ML-r2SCAN with HSE06 band edges gives the V_{I} defect in C12H17IO3 [No. 4] (at the allowed chemical potentials that minimize its formation energy) (remark: further charges may be stable) a formation energy with the Fermi level at midgap of 1.61 eV.
ML-r2SCAN with HSE06 band edges gives Am on Er's site in Er15Tm5Am12O48 [R3c] (in the growth that favours it most) (remark: further charges may be stable) a formation energy with the Fermi level at midgap of -0.03 eV.